Neural-network predictions for known or invented materials (not simulated directly):

Calculations on spinel MnRh<sub>2</sub>O<sub>4</sub> with ML-r2SCAN+U and HSE06 yield a static relative permittivity of 10.
With ML-r2SCAN and HSE06, we obtain for SrNbF6 (C2/m) an electronic dielectric constant of 2.0.
With ML-HSE06 + spin-orbit coupling, we obtain for the interface of GaSb with Hg<sub>x</sub>Cd<sub>1−x</sub>Se (x = 0.1875) on a (001) ZnTe substrate (remark: this method failed a lab check) a band offset VBM(GaSb) − VBM(Hg<sub>0.1875</sub>Cd<sub>0.8125</sub>Se) of 1.2 eV.
Calculations on a (100)-oriented Eu(SO<sub>4</sub>)F surface (#14) (from the bulk band edges) with ML-hybrid DFT (HSE06) yield an IP of 9.6 eV.
With ML-DFT (r2SCAN), we obtain for Mn<sub>5</sub>Pt<sub>6</sub>Al (#65) an E<sub>f</sub> of -0.8 eV atom⁻¹.
Calculations on LiLa<sub>2</sub>TaO<sub>6</sub> (#1) with ML-r2SCAN and HSE06 yield a static relative permittivity of 26.
With ML-DFT (r2SCAN), we obtain for CuNi2 (Immm) a plasma energy of 6.4 eV.
Calculations on BaMgVF<sub>6</sub> (#4) with ML-hybrid DFT (HSE06) yield an estimated VBM–CBM gap of 3.8 eV.
Calculations on a (130)-oriented Co<sub>4</sub>Zn<sub>2</sub>N surface (#65) with ML-DFT (r2SCAN) yield a surface energy σ of 1.6 J m⁻².
With an ML model of a dielectric-dependent hybrid + spin-orbit coupling, we obtain for β-Al1.25In0.5Ga0.25O3/β-AlIn0.5Ga0.5O3 on β-Al0.75In0.5Ga0.75O3(010) (remark: this method failed a lab check) a band offset VBM(β-Al<sub>1.25</sub>In<sub>0.5</sub>Ga<sub>0.25</sub>O<sub>3</sub>) − VBM(β-AlIn<sub>0.5</sub>Ga<sub>0.5</sub>O<sub>3</sub>) of -0.1 eV.
Calculations on the interchange of one Cs atom and one Rh atom in Cs<sub>3</sub>RhH<sub>6</sub> (#225) (charge: 0) with ML-DFT (r2SCAN) yield a close anti-site pair energy of 4.4 eV.
Calculations on Zr on La's site in LaInGeS4 (P21) (in the growth that favours it most) with ML-r2SCAN+rVV10 with HSE06 band edges (remark: further charges may be stable) yield a formation energy for E<sub>F</sub> in the middle of the band gap of 1.3 eV.
Calculations on Co on H-terminated diamond(111) with ML-DFT (r2SCAN) yield a specific interfacial energy of 2.0 J m⁻².
With ML-DFT (r2SCAN), we obtain for WRuPd (#166) an estimated VBM–CBM gap of 0.0 eV.
With an ML model of a dielectric-dependent hybrid + spin-orbit coupling, we obtain for the interface of β-(Al<sub>x</sub>Ga<sub>1−x</sub>)<sub>2</sub>O<sub>3</sub> (x = 0.75) with β-(Al<sub>x</sub>In<sub>1−x</sub>)<sub>2</sub>O<sub>3</sub> (x = 0.75) on a (010) β-Al<sub>0.25</sub>Ga<sub>1.75</sub>O<sub>3</sub> substrate (remark: this method failed a lab check) a band offset VBM(β-Al<sub>1.5</sub>Ga<sub>0.5</sub>O<sub>3</sub>) − VBM(β-Al<sub>1.5</sub>In<sub>0.5</sub>O<sub>3</sub>) of 0.1 eV.
With ML-DFT (r2SCAN), we obtain for the (112) surface plane of Ta₄ZnB (P4/mcc) a work function φ of 3.9 eV.
With ML-DFT (r2SCAN), we obtain for a (114)-oriented Y<sub>4</sub>U<sub>7</sub>Ta<sub>7</sub>C<sub>21</sub> surface (#44) a work function φ of 3.0 eV.
With ML-DFT (r2SCAN), we obtain for a neutral lithium vacancy defect (Vac<sub>Li</sub>) in Li<sub>3</sub>Al (#221) (μ_Li at the Li-rich limit) a ΔE<sub>f</sub> of 0.6 eV.
With ML-r2SCAN+rVV10, we obtain for the (100) surface of Li2CaGeTe4 (I-42m) an IP of 5.8 eV.
With ML-hybrid DFT (HSE06), we obtain for InSbS<sub>4</sub> (#74) an electronic dielectric constant of 6.5.
Calculations on Y2CrSbO7 (Imma) with ML-r2SCAN+U yield a bulk modulus K of 193 GPa.
With ML-DFT (r2SCAN), we obtain for CsRbAt<sub>2</sub>O<sub>6</sub> (#6) an electron band mass of 0.4 mₑ.
With ML-DFT (r2SCAN), we obtain for a dilute Au impurity in Hf (#191) an enthalpy of solution from the pure element of -0.5 eV.
With ML-r2SCAN on a learned potential's paths, we obtain for copper vacancy diffusion in CuLaO<sub>2</sub> (#166) (ion charge: 1, path: the easiest) a migration energy barrier of 1.6 eV.
With ML-r2SCAN+U, we obtain for CaNiCl5 (C2/c) an E<sub>f</sub> of -1.5 eV atom⁻¹.
With ML-r2SCAN+rVV10 with HSE06 band edges, we obtain for 1L InSe in contact with Pd(111) (remark: this method failed a lab check) an electron barrier height of 0.7 eV.
With ML-r2SCAN+U and HSE06, we obtain for Ga<sub>2</sub>TiF<sub>9</sub> (#164) an electronic dielectric constant of 2.1.
Calculations on Sc<sub>3</sub>B<sub>4</sub> (#71) with ML-DFT (r2SCAN) yield an E<sub>f</sub> of -0.7 eV atom⁻¹.
With ML-HSE06 + spin-orbit coupling, we obtain for the interface of In<sub>0.125</sub>Ga<sub>0.875</sub>As<sub>0.8125</sub>Sb<sub>0.1875</sub> with Zn<sub>0.375</sub>Cd<sub>0.0625</sub>Mg<sub>0.5625</sub>S<sub>0.4375</sub>Se<sub>0.5625</sub> on a (110) In<sub>0.5</sub>Ga<sub>0.5</sub>As substrate (remark: this method failed a lab check) a band offset CBM(Zn<sub>0.375</sub>Cd<sub>0.0625</sub>Mg<sub>0.5625</sub>S<sub>0.4375</sub>Se<sub>0.5625</sub>) − CBM(In<sub>0.125</sub>Ga<sub>0.875</sub>As<sub>0.8125</sub>Sb<sub>0.1875</sub>) of 0.5 eV.
With ML-HSE06 + spin-orbit coupling, we obtain for Al0.0625Ga0.9375As/GaAs on Hg0.4375Mg0.5625S(110) (remark: this method failed a lab check) a band offset VBM(Al<sub>0.0625</sub>Ga<sub>0.9375</sub>As) − VBM(GaAs) of 0.0 eV.
Calculations on Li on Te's site in GeW2TeSe4 (P3) with ML-r2SCAN with HSE06 band edges (remark: further charges may be stable) yield a trap level E<sub>t</sub> − E<sub>v</sub> (0/-1) of 0.7 eV.
Calculations on a (10-17)-oriented TeS<sub>2</sub> surface (#166) (from the bulk band edges) with ML-r2SCAN+rVV10 yield an IP of 5.5 eV.